# Surrogate-model predictions for known or invented materials

formula, space group, functional, C12 [GPa]
Sn2Ni3O8, Amm2, ML-r2SCAN+U, 109
TaNbVTi, F-43m, ML-r²SCAN, 117
Y4PtAl2S, P2/m, ML-r2SCAN+rVV10, 52
Mn2PtZn6, P6/mmm, ML-r²SCAN, 81
LaInSi12, Pm-3m, ML-r²SCAN, 54
Sc2GeTe, R-3m, ML-r2SCAN+rVV10, 38
Ru5SiAl4, P4/mmm, ML-r²SCAN, 160
Ba5Al4O10F2, C2/c, ML-r²SCAN, 56
NiZr2O2, P-6m2, ML-r²SCAN, 150
Sc2NiIr2, Immm, ML-r²SCAN, 154
Co8Ni23Ag, P4/mmm, ML-r²SCAN, 151
HfZrCO, R3m, ML-r²SCAN, 127